crystal; theory; remark; result
NaCl (100)/NdSF (001) heterojunction; ML-r2SCAN+rVV10 with HSE06 band edges; 4f levels left out; barrier height for holes going from NaCl to NdSF -1.83 eV
Ag₂GeS₃ (100)/CdZnTe₂ (100) [zincblende (110)] heterojunction; ML-r2SCAN+rVV10 with HSE06 band edges; -; barrier height for holes going from Ag₂GeS₃ to CdZnTe₂ -0.70 eV
InGaZnO₄ (112̄0)/NaCl (100) heterojunction; ML-r2SCAN+rVV10 with HSE06 band edges; -; barrier height for holes going from InGaZnO₄ to NaCl 1.09 eV
Li₂Te (111)/CuBS₂ (110) heterojunction; ML-r2SCAN+rVV10 with HSE06 band edges; -; barrier height for holes going from Li₂Te to CuBS₂ 1.09 eV